Learned estimates of DFT results for materials that may not exist (not first-principles results):

With ML-r²SCAN, we obtain for a neutral N monovacancy in Ti3Zn3N (Fd-3m) (N-rich chemical potentials) a ΔE_f of 4.69 eV.

With ML-r2SCAN+rVV10, we obtain for a neutral S monovacancy in NiRh2S4 (C2/m) (S-rich chemical potentials) a ΔE_f of 2.19 eV.

Calculations on a neutral O monovacancy in HfZrTi2Si2O12 (Cm) (O-rich chemical potentials) with ML-r²SCAN yield a ΔE_f of 5.40 eV.

With ML-r²SCAN, we obtain for a neutral Au vacancy in Pd6Au3In (R-3m) (Au-rich) a ΔE_f of 1.15 eV.